# Values estimated by a neural network for possibly hypothetical materials (not first-principles results)

When amorphous Ga0.07Si0.3Te0.07Se0.56 is calculated with ML-r²SCAN+rVV10 (remark: a learned potential made the glass), the density is 3.6 g/cm³. We ran ML-PBEsol on Mo2MgCN2 (P63/mmc, hexagonal) and found that its compression modulus is 298 GPa. When the NaNbO3/CaZrO3 interface (substrate: KTaO3(001)) is calculated with an ML model of a dielectric-dependent hybrid with spin–orbit coupling (remark: this method failed a lab check), the barrier height for electrons going from NaNbO3 to CaZrO3 is 2.5 eV. When a Ni8Ge2B3(021) slab (Pmmn, orthorhombic) is calculated with ML-r2SCAN, the surface energy γ is 1.9 J/m^2. We ran ML-HSE06 with spin–orbit coupling on CdS0.875Se0.125/Cd0.1875Mg0.8125S0.25Se0.75 on Zn0.375Cd0.625Se(001) (remark: this method failed a lab check) and found that its barrier height for electrons going from CdS0.875Se0.125 to Cd0.1875Mg0.8125S0.25Se0.75 is 0.9 eV. When dilute-limit Zn incorporation in Au (gold) (Fm-3m, cubic) is calculated with ML-r2SCAN, the dissolution energy from the elemental solute is -0.5 eV. When CoCd3Se4 (Pmn21) is calculated with ML-r²SCAN+rVV10, the conduction-band effective mass is 0.20 m₀. We ran ML-r2SCAN on the Al_Ir–Ir_Al double antisite in Al3Ir2 (P-3m1, trigonal) (charge: 0) and found that its formation energy of a pair of neighbouring anti-site defects is 2.4 eV. We ran ML-r2SCAN on BaCu on amorphous ZrO2 (remark: a learned potential made the glass) and found that its unrelaxed work of adhesion is 2.5 J/m^2. When amorphous Hf0.68Al0.17Zr0.15O1.915 is calculated with ML-r²SCAN+rVV10 (remark: a learned potential made the glass), the tensile modulus is 151 GPa. We ran ML-r2SCAN on RhNi5Cu3Zn3 (P-3m1, trigonal) and found that its room-temperature resistivity is 7 μΩ cm. We ran ML-r2SCAN on amorphous Ge0.41Te0.44S0.15 (remark: a learned potential made the glass) and found that its ε(0) is 24. We ran ML-HSE06 with spin–orbit coupling on the HgxZn1−xS (x = 0.5625)/In0.125Al0.75Ga0.125P0.8125Sb0.1875 interface (substrate: GaAs0.875P0.125(001)) (remark: this method failed a lab check) and found that its barrier height for holes going from Hg0.5625Zn0.4375S to In0.125Al0.75Ga0.125P0.8125Sb0.1875 is -0.7 eV. We ran ML-r²SCAN+rVV10 on amorphous Na40Ga23Sb14Se23 (remark: a learned potential made the glass) and found that its tensile modulus is 34 GPa. We ran ML-r²SCAN+U on Mo3Bi7CaO20 (C2/m, monoclinic) and found that its compression modulus is 84 GPa. We ran ML-r²SCAN+rVV10 on amorphous Pb0.55Al0.45O1.225 (remark: a learned potential made the glass) and found that its E_form is -2.2 eV atom⁻¹.